| Compound | Space group | Functional | Result |
|---|---|---|---|
| Gd14CSb8O7 | #100 | ML-r2SCAN+rVV10 | atomization energy per atom with SOC 5.77 eV/atom |
| Ba2AlCrTe5 | #36 | ML-r2SCAN+rVV10 | logarithmic derivative of the magnetic moment with respect to volume 0.25 |